Machine-learning estimates, not calculations

We ran surrogate r2SCAN+rVV10 on P-62m Pt2Ge(11-21) on I4/mmm KAgO(101) (remark: this method failed a lab check: work of separation) and found that its work of separation per unit area is 1.3 J m⁻².
When ZrNi3(10-10) with a Rh(110) overlayer is calculated with surrogate r2SCAN+rVV10, the work of separation per unit area is 4.8 J m⁻².
When Y2BiO2(103) with a Pd3S(111) overlayer is calculated with surrogate r2SCAN+rVV10, the work of separation per unit area is 2 J m⁻².
We ran surrogate r2SCAN+rVV10 on InTaO4(010) with an Ag2BaSnS4(001) overlayer and found that its work of separation per unit area is 0.7 J m⁻².
We ran surrogate r2SCAN+rVV10 on MgTe(10-10) with a TiGe2(010) overlayer (remark: this method failed a lab check: work of separation) and found that its work of separation per unit area is 0.7 J m⁻².
We ran surrogate r2SCAN+rVV10 on a NiAl(110) coating on O-terminated PdCoO2(0001) (delafossite structure) (remark: this method has passed no lab check, and failed one on pairs that react) and found that its interface separation energy is 3.7 J m⁻².
When TiAlN2(001) [rock salt (100)] with a WN(10-12) overlayer is calculated with surrogate r2SCAN+rVV10, the work of separation per unit area is 4.4 J m⁻².
We ran surrogate r2SCAN+rVV10 on Cmcm TiSi2(010) on I41/a BaWO4(001) (remark: this method failed a lab check: work of separation) and found that its work of separation per unit area is 1.4 J m⁻².
We ran surrogate r2SCAN+rVV10 on NaI(100) with a CuNbO3(110) overlayer and found that its work of separation per unit area is 0.6 J m⁻².
When BaHBr(001) with an Ir(100) overlayer is calculated with surrogate r2SCAN+rVV10 (remark: this method failed a lab check: work of separation), the work of separation per unit area is 0.9 J m⁻².
We ran surrogate r2SCAN+rVV10 on ScAl3C3(0001) with a CaZn2P2(0001) overlayer and found that its work of separation per unit area is 2 J m⁻².
When ZnSiAs2(101) with a ZnCN2(110) overlayer is calculated with surrogate r2SCAN+rVV10, the work of separation per unit area is 0.5 J m⁻².
When monoclinic ZrO2(11-1) with an AuSn4(010) overlayer is calculated with surrogate r2SCAN+rVV10 (remark: this method failed a lab check: work of separation), the work of separation per unit area is 0.6 J m⁻².
When K2S(111) with a hexagonal BN(0001) overlayer is calculated with surrogate r2SCAN+rVV10, the work of separation per unit area is 0.2 J m⁻².
We ran surrogate r2SCAN+rVV10 on Pnma IrSi(011) on P-3m1 MgI2(0001) (remark: this method failed a lab check: work of separation) and found that its work of separation per unit area is 0.3 J m⁻².
When Fm-3m ScSb(100) on Fm-3m Fe3Si(111) is calculated with surrogate r2SCAN+rVV10, the work of separation per unit area is 2 J m⁻².
We ran surrogate r2SCAN+rVV10 on Fddd TiGe2(010) on P4/mmm NbRu(110) and found that its work of separation per unit area is 3.5 J m⁻².
When LuPd(110) with a Pt(111) overlayer is calculated with surrogate r2SCAN+rVV10, the work of separation per unit area is 4.4 J m⁻².
When TaRu(101) with a SrPd2(100) overlayer is calculated with surrogate r2SCAN+rVV10, the work of separation per unit area is 3 J m⁻².
We ran surrogate r2SCAN+rVV10 on C2/m Ni3Sn4(001) on Fm-3m Au(110) and found that its work of separation per unit area is 2.2 J m⁻².
When Sr2Si(001) with a Ru5Si3(100) overlayer is calculated with surrogate r2SCAN+rVV10 (remark: this method failed a lab check: work of separation), the work of separation per unit area is 2.5 J m⁻².
When Ni(100) with a Nb3Sn(100) overlayer is calculated with surrogate r2SCAN+rVV10, the work of separation per unit area is 3.8 J m⁻².
We ran surrogate r2SCAN+rVV10 on TiIr3(110) with a TiSb2(112) overlayer and found that its work of separation per unit area is 3.7 J m⁻².
We ran surrogate r2SCAN+rVV10 on ZnGeO3(0001) with a TiSi2(001) (Fddd) overlayer (remark: this method failed a lab check: work of separation) and found that its work of separation per unit area is 1.5 J m⁻².
We ran surrogate r2SCAN+rVV10 on Pm-3n Nb3Ge(111) on P63/mmc Ho(10-11) and found that its work of separation per unit area is 3.2 J m⁻².
When Fe4N(110) with an IrSi(101) overlayer is calculated with surrogate r2SCAN+rVV10, the work of separation per unit area is 3.5 J m⁻².
We ran surrogate r2SCAN+rVV10 on Cmcm Pd3Te2(110) on R-3m Ba2NF(01-12) (remark: this method failed a lab check: work of separation) and found that its work of separation per unit area is 1.1 J m⁻².
We ran surrogate r2SCAN+rVV10 on trigonal GeO2(10-10) with a Mg(10-11) overlayer (remark: this method failed a lab check: work of separation) and found that its work of separation per unit area is 3.2 J m⁻².
When Na2Se(111) with a bcc W(100) overlayer is calculated with surrogate r2SCAN+rVV10 (remark: this method failed a lab check: work of separation), the work of separation per unit area is 0.8 J m⁻².
We ran surrogate r2SCAN+rVV10 on InSe(0001) (P6_3/mmc) with an AlB2-type YSi2(10-11) overlayer (remark: this method failed a lab check: work of separation) and found that its work of separation per unit area is 0.3 J m⁻².
We ran surrogate r2SCAN+rVV10 on MnPt(110) with a TaAs(103) overlayer and found that its work of separation per unit area is 2.7 J m⁻².
We ran surrogate r2SCAN+rVV10 on TiRe(100) with a HgIn(01-12) overlayer and found that its work of separation per unit area is 2.9 J m⁻².